crystal & space group & case & method & result \\
\hline
Hf2 O6 Si1 & #15 & (100) surface & ML-DFT (r2SCAN) & ionisation energy 7.58 eV \\
Ge5 H11 & #1 & - & ML-DFT (r2SCAN) & mh* 1.94 m_0 \\
Al3 Ge3 La1 & #148 & (3-1-21) surface & ML-DFT (r2SCAN) & work function φ 3.86 eV \\
LiY2AgTe4 & P2/m & - & ML-r²SCAN and r²SCAN+rVV10 & static εr 21.4 \\